ML-r2SCAN predicts that ordered La₂Cu₅Si₂.₂₅Ge₀.₇₅ in P2₁/m has an elastic tensor component C66 of 57.6 GPa.
ML-r2SCAN gives AuMoNi in Cmcm a Poisson's ratio σ of 0.372.